Machine-learning estimates, not calculations

compound	case	functional	binding energy (La_Hf^• + Lu_Hf′ → (La_Hf-Lu_Hf)^×, > 0 is attractive) [eV]
ferroelectric orthorhombic HfO2	La_Hf-Lu_Hf pair	ML-HSE06	0.71